Machine-learning estimates, not calculations

## half-Heusler ZrCoBi (100) grown on orthorhombic Zn2SnO4 (001) [spinel (100)]
surrogate r²SCAN+rVV10 results
work of separation: 2.03 J/m²